All values below are estimates from a machine-learned model of what the named method would give, not calculations or measurements. Some random noise has been added.

The ML-r2SCAN functional places the relaxed adhesion energy (work per area to split the interface, minimized over which surface keeps the impurity) for the interface between Sc(0001) and B-terminated ZrB2(0001) (aluminium diboride structure) containing hydrogen at 0.71 monolayer coverage (remark: not checked against measurements) at 6.27 J/m^2.
For reference, the ML-HSE06 total binding energy (fully separated minus clustered, neutral charge states throughout) for the dopant-decorated vacancy InBV in Si (silicon) is 2.8 eV.
With ML-HSE06, the pair binding energy (energy cost of separating the pair) for neutral pair from neutral constituents for a vacancy of Mg next to Nb on Mg's site in MgO (Fm-3m) is 5.6 eV.
Note on the H_{i}–Si_{O} pair in anatase titanium dioxide (I4_1/amd, No. 141): binding energy of the complex for neutral defects (positive = bound) with ML-HSE06 is about 0.85 eV.
For magnesium at a site normally held by Si in the interfacial region of a-Lu0.8Ti0.2O1.6/Si(001) (remark: an idealized interface; a learned potential made the glass), the interface segregation energy (referenced to the dopant inside the semiconductor, negative if the best interface site attracts it) at the ML-r2SCAN level of theory is -1.7 eV.
For the work of separation (relaxed separated slabs minus the joined interface, per unit area, with the impurity on its preferred side) of an interface holding 13.0 atoms of zirconium per square nanometre between Ni(001) and MgGa2O4(001) (spinel structure) (remark: this method failed a lab check: a work of adhesion's change between two substrates), ML-r2SCAN+rVV10 yields 2.1 J/m^2.
The ML-r2SCAN segregation energy per atom (most stable interface position minus a position inside the semiconductor) for one indium atom in place of a host Si atom sitting between the Ca film and the Si(111) surface (remark: an idealized interface) is -1.15 eV.
The table lists the ML-r2SCAN+rVV10 interfacial work of separation (both surfaces relaxed, impurity retained by the one that binds it more strongly) for the Cu(111)/B-terminated NbB2(0001) (aluminium diboride structure) interface after the addition of hydrogen at a coverage of 0.62 ML (remark: this method has passed no lab check, and failed one on pairs that react) as 1.3 J/m^2.
Evaluating the interfacial dopant segregation energy for one germanium atom in place of a host Si atom at the interface that Si(001) forms with Zr2Ag (relaxed from COD 1509570) (remark: an idealized interface) with ML-r2SCAN gives -0.44 eV.
Modelling the complex formed when the S_i defect joins a single Ga3V defect in diamond-cubic Ge (Fd-3m) with ML-HSE06, one finds that the interstitial trapping energy (energy before capture minus energy after, neutral charge states throughout) is about 5.28 eV.
For the Pd-H pair (Pd_{i}–H_{O}) in cubic magnesium oxide (No. 225), ML-HSE06 gives the binding energy for neutral pair from neutral constituents (energy cost of separating the pair) as 5.7 eV.
Based on ML-r2SCAN+rVV10, the relaxed separation energy per unit area for a film of W(110) on LaScO3(100) (orthorhombic perovskite structure) with chlorine at 0.58 monolayer coverage at the interface (remark: this method failed a lab check: a work of adhesion's change between two substrates) is estimated at 0.5 J/m^2.
If you need the pair binding energy (positive if bound) for neutral defects for the Hf-In pair (Hf_{i}–In_{Sn}) in rutile SnO2, ML-HSE06 gives about 4.0 eV.
The binding energy (neutral pair from neutral constituents, positive means attraction) that ML-HSE06 assigns to the (F(i)–Be(W)) defect complex in 2H-Se2W is 1.4 eV.
For substitutional zinc at the a-Zr0.7La0.3O1.85/Si(001) interface (remark: an idealized interface; a learned potential made the glass), ML-r2SCAN gives the segregation energy (minimum dopant energy over interface sites minus its energy within the semiconductor) as 0.2 eV.
